Within ML-r2SCAN+rVV10 with HSE06 band edges, the cubic BaTe(100)/tetragonal GeO2(110) interface is found to have a valence offset (film less substrate) of 3.16 eV.

Al2BeSe4 (102) (space group I-42m) was studied in ML-RPBE, where its adsorption energy of N by RPBE equals 1.54 eV.

Within ML-r2SCAN+U, Cr2F5 (space group C2/m) is found to have a shear modulus of 27.2 GPa.

La2Os3 (011) (space group Cmce) was studied in ML-DFT (r2SCAN), where its work function equals 2.56 eV.

Al4BiSb3 (11-20) (space group R3m) (from the bulk band edges) was studied in ML-hybrid DFT (HSE06), where its ionization potential equals 4.93 eV.

Within ML-r2SCAN+rVV10, amorphous Te0.31Se0.69 (remark: a learned potential made the glass) is found to have a formation energy of 0.10 eV/atom.

Within ML-DFT (r2SCAN), F4S (space group Fdd2) is found to have a mean lattice thermal conductivity with one isotope of each element at 300 K by the Boltzmann equation in r2SCAN of 0.79 W/(m K).

BaGe2N4Zn (space group Pc) was studied in ML-DD-r2SCANH with spin-orbit coupling, where its estimated band gap equals 3.64 eV.

Within ML-DFT (r2SCAN), Cu0.63W0.37 glass (remark: a learned potential made the glass; the modulus is about 15% above a fully relaxed glass's) is found to have a Young's modulus of 134 GPa.

Within an ML model of a dielectric-dependent hybrid+SOC, the junction between La0.5Y0.5ScO3 and PbHf0.5Ti0.5O3, strained to Y0.5Bi0.5Al0.5Lu0.5O3 (001) (remark: this method failed a lab check) is found to have an electron barrier from the first layer into the second of -2.23 eV.

Within ML-r2SCAN+rVV10 with HSE06 band edges, the monoclinic MgMoO4(110)/cubic PbS(100) interface is found to have a valence offset (film less substrate) of -3.46 eV.

Al4O7Sr (space group Pmn2_1) was studied in ML-DFT (r2SCAN), where its static dielectric constant equals 10.9.

As4P3Au3S16 (space group P-3) was studied in ML-r2SCAN+rVV10, where its bulk modulus equals 19.1 GPa.

Within ML-r2SCAN with HSE06 band edges, a Ge atom occupying an Al lattice site in ordered Ga0.125Al0.875N (space group Cm) (in the growth limit that most favours this defect) (remark: further charges may be stable) is found to have a formation energy with Fermi level in mid gap of 0.66 eV.

the junction between HgCdTe (Hg fraction 0.6875) and InAlSb (In fraction 0.25), strained to GaSb (001) was studied in ML-HSE06+SOC (remark: this method failed a lab check), where its hole barrier from the first layer into the second equals 0.09 eV.

ScAu on BAs(110) was studied in ML-r2SCAN with HSE06 band edges (remark: this method failed a lab check), where its electron barrier equals 1.44 eV.

Al2CaN4Si (010) (space group Pmn2_1) was studied in ML-r2SCAN+rVV10, where its surface energy equals 1.75 J/m².

Within ML-r2SCAN+rVV10, Th3Nb3CuC11 (space group R-3m) is found to have a bulk modulus of 211 GPa.

Within an ML model of a dielectric-dependent hybrid+SOC, β-Al0.5Ga1.5O3/β-Al1.25Ga0.75O3 on β-Al1.25In0.5Ga0.25O3(001) (remark: this method failed a lab check) is found to have a hole barrier from the first layer into the second of 0.22 eV.

NaO15Rb4Ta5 (120) (space group Pmm2) was studied in ML-DFT (r2SCAN), where its surface energy equals 1.00 J/m².

Within ML-DFT (r2SCAN), BiGaNO8P (space group P-1) (300 K) is found to have an isotopically pure lattice thermal conductivity of 1.66 W/(m K).

Within ML-r2SCAN+rVV10, cubic Ho2O3(100) deposited on NbAlN2(001) (P4/mmm) [rock salt (100)] (remark: this method failed a lab check) is found to have a work of separation of 1.73 J/m².

Within ML-r2SCAN+rVV10, W(110) on PtSi(210) (MnP structure) (remark: this method failed a lab check) is found to have a work of separation of 3.81 J/m².

amorphous N51Ge49 oxide was studied in ML-DFT (r2SCAN) (remark: a learned potential made the glass), where its static dielectric constant equals 6.65.